{"formula": "a-Al2O3-MgO-SiO2 (molar ratio 46:39.4:14.6)", "xc": "ML-r2SCAN", "remark": "a learned potential made the glass", "estimated bandgap energy with band tails included [eV]": 3.95}
{"formula": "amorphous Hf42Zr36Ta18P4 alloy", "xc": "ML-r2SCAN", "remark": "a learned potential made the glass", "density ρ [g/cc]": 11.23}
{"formula": "RhTc on amorphous Al2O3", "xc": "ML-r2SCAN", "remark": "a learned potential made the glass", "unrelaxed work of separation [J/m2]": 1.65}
{"formula": "Im-3m Ir3Ge7(110) on Pm-3m BaSnO3(100)", "xc": "ML-r2SCAN+rVV10 with HSE06 band edges", "remark": "this method failed a lab check", "n-type barrier height [eV]": -0.16}
{"formula": "monolayer GaSe on ZrSiS", "xc": "ML-r2SCAN+rVV10", "unrelaxed work of separation W_sep [J/m2]": 0.27}
{"formula": "Na2AlTaS5", "sg": "P21/c", "xc": "ML-r2SCAN", "estimated band gap [eV]": 1.28}
{"formula": "Ba2GeO4", "sg": "Pnma", "xc": "ML-r2SCANh", "ΔEf [eV atom⁻¹]": -2.72}
{"formula": "CsAuCl4O12", "sg": "P-1, No. 2", "xc": "ML-HSE06", "estimated band gap [eV]": 3.46}
{"formula": "Sr3Al24Fe4Rh8", "sg": "I4/mmm, No. 139", "case": "(001) facet", "xc": "ML-r2SCAN", "γ_surf [J/m2]": 0.92}
{"formula": "Mg3CdSn12S16", "sg": "I-43m, No. 217", "xc": "ML-r2SCAN", "electronic dielectric constant": 8.5}
{"formula": "Pm-3m CoAl(111) on R-3m CaGa2As2(11-20)", "xc": "ML-r2SCAN+rVV10 with HSE06 band edges", "remark": "this method failed a lab check", "n-type barrier height [eV]": 0.72}
{"formula": "Br2O5", "sg": "P21/c", "xc": "ML-r2SCAN and r2SCAN+rVV10", "εs": 11.8}
{"formula": "amorphous Hf36Co32La21Si11 oxide", "xc": "ML-r2SCAN", "remark": "a learned potential made the glass", "zero-frequency dielectric constant": 17.3}
{"formula": "orthorhombic inverse perovskite Ca3SiO", "sg": "Pnma, No. 62", "case": "Sr_Ca", "xc": "ML-HSE06", "remark": "further charges may be stable", "(+1/0) charge transition level above the VBM [eV]": 0.01}
{"formula": "MgHfRhIn", "sg": "P4mm, No. 99", "xc": "ML-r2SCAN", "bulk elastic modulus [GPa]": 95}
{"formula": "a-As30Ge70", "xc": "ML-r2SCAN+rVV10", "remark": "a learned potential made the glass", "formation energy relative to the pure elements [eV atom⁻¹]": 0.13}
{"formula": "PbTiO3/BiAl0.75Ga0.25O3 heterojunction, (001) orientation, at the in-plane lattice constant of LSAT", "xc": "an ML model of a dielectric-dependent hybrid+SOC", "remark": "this method failed a lab check", "conduction band lineup (BiAl0.75Ga0.25O3 measured from PbTiO3) [eV]": 0.14}
{"formula": "ZnIn2O4", "sg": "Fd-3m, No. 227", "case": "F_O, growth conditions most conducive to defect formation", "xc": "ML-r2SCAN with HSE06 band edges", "remark": "further charges may be stable", "defect formation enthalpy with the Fermi energy at midgap [eV]": -1.33}
{"formula": "BaPd2AsBi", "sg": "P21/m, No. 11", "case": "(100) facet", "xc": "ML-r2SCAN+rVV10", "γ_surf [J/m2]": 0.84}
{"formula": "Co3SiNiPt3", "sg": "P-1, No. 2", "xc": "ML-r2SCAN", "bulk elastic modulus [GPa]": 216}
{"formula": "Ag10Si4O13", "sg": "P-1, No. 2", "case": "H_i", "xc": "ML-DD-RSH-CAM", "remark": "further charges may be stable", "(+1/0) charge transition level above the VBM [eV]": 2.45}
{"formula": "HfPt2Ag3", "sg": "P42/mnm, No. 136", "xc": "ML-r2SCAN", "shear modulus [GPa]": 52}
{"formula": "Na3Ca3AlP4", "sg": "P63mc, No. 186", "case": "neutral V_Ca, calcium-rich environment", "xc": "ML-r2SCAN+rVV10", "formation enthalpy [eV]": 4.32}
{"formula": "AlSbTeO6", "sg": "P312, No. 149", "case": "O_i, growth conditions most conducive to defect formation", "xc": "ML-r2SCAN with HSE06 band edges", "remark": "further charges may be stable", "defect formation enthalpy with the Fermi energy at midgap [eV]": 2.48}
{"formula": "CsNbN2", "sg": "Fd-3m, No. 227", "case": "absolute temperature 300 K", "xc": "ML-r2SCAN", "κL (isotopically pure) [W/m-K]": 3.8}
{"formula": "HfTi", "sg": "I41/a, No. 88", "xc": "ML-r2SCAN", "bare plasma frequency ωpl [eV]": 2.43}
{"formula": "Fe6NiGa2", "sg": "Immm, No. 71", "xc": "ML-r2SCAN", "estimated band gap [eV]": 0.00}
{"formula": "Zn4Sn3WP16N48", "sg": "P1", "xc": "ML-HSE06", "estimated band gap [eV]": 1.58}
{"formula": "a-Te81Sb19", "xc": "an ML model of a learned potential", "density ρ [g/cc]": 6.07}
{"formula": "Ba3SrY2As2O12", "sg": "Pn-3m, No. 224", "case": "K_Ba", "xc": "an ML model of the study of a defect (r2SCAN, against HSE06's band edges, with one trapped carrier's self-interaction removed)", "remark": "further charges may be stable", "defect formation energy E_f (EF at midgap, most favorable chemical potentials) [eV]": -0.93}
{"formula": "tetragonal AgGaS2(101)/tetragonal BaSrTi2O6(110) [perovskite (100)] interface", "xc": "ML-r2SCAN+rVV10 with HSE06 band edges", "valence band lineup (AgGaS2 measured from BaSrTi2O6) [eV]": 1.93}
{"formula": "ErAl2–InAlP2(001) interface", "xc": "ML-r2SCAN with HSE06 band edges", "remark": "this method failed a lab check; 4f levels left out", "n-type barrier height [eV]": 0.83}